Output of a DFT surrogate (not first-principles results).

When single-layer h-BN contacted by NbC(100) is calculated with ML-r2SCAN+rVV10, the unrelaxed work of separation is 0.41 J/m².
We ran ML-r2SCAN with HSE06's shift on amorphous Si58B42 oxynitride with 48% N (remark: a learned potential made the glass; this method failed a lab check) and found that its estimated Tauc gap is 5.05 eV.
When Ca2FeRu5B2 [P4/mbm] is calculated with ML-r²SCAN, the estimated band gap is 0.00 eV.
When Ti2Ni2Rh [P4/mbm] is calculated with ML-r²SCAN, the shear modulus is 81 GPa.
When PdZnIn4 [C2/m] is calculated with ML-GGA-PBEsol, the bulk modulus is 66 GPa.
When Hf7SnO16 (661) [Cmmm] is calculated with ML-r2SCAN+U, the ionization energy is 7.20 eV.
When RbHf4N5 [P6_3/mmc] is calculated with ML-r²SCAN, the bulk modulus is 180 GPa.
We ran ML-DD-RSH-CAM on a nitrogen-for-oxygen substitution in Ba2Y(CO3)2F3 [Pbcn] (remark: further charges may be stable) and found that its transition level above valence band (0/-1) is 5.14 eV.
When Ca2Cd2SiGe3S12 [C2/c] is calculated with ML-r²SCAN, the hole mass is 2.39 m_e.
When an amorphous SiO2–HfO2 dielectric stack incorporating a layer of Ce–Mo–O with cation fractions of 75% Ce and 25% Mo is calculated with ML-r²SCAN (remark: a learned potential made the glass; this method failed a lab check; the HfO2 is largely crystalline), the threshold shift is -0.474 V.
We ran ML-r²SCAN on Ta5Ti3SiPt2 [I4/mmm] and found that its shear modulus is 80 GPa.
We ran ML-HSE06 + SOC on the Cd0.875Mg0.125Se/In0.625Ga0.375Sb heterojunction on GaSb(001) (remark: this method failed a lab check) and found that its electron barrier from the first layer into the second is 0.32 eV.
When glassy Ge0.49Te0.28Ag0.23 is calculated with ML-r2SCAN with HSE06's shift (remark: a learned potential made the glass; this method failed a lab check), the estimated Tauc gap is 0.27 eV.
When I-42d SiO2(100) on I4/mmm Sr2TiO4(001), fit 2 is calculated with ML-r2SCAN+rVV10 with HSE06 band edges, the valence offset (film less substrate) is -2.24 eV.
We ran ML-r2SCAN+rVV10 on a (010) slab of UO2(SeO4) [P2_1/c] and found that its surface energy is 0.33 J/m².
When K4Te3Sb3 (11-1) [P2_1] is calculated with ML-r2SCAN+rVV10, the surface energy is 0.28 J/m².